Ra2LuTaO6 [P-3m1]; ML-PBE0; static εr: 34
O7 Ti2 Tl2 [Pnma, orthorhombic]; ML-DFT-r2SCAN; elastic shear modulus: 59 GPa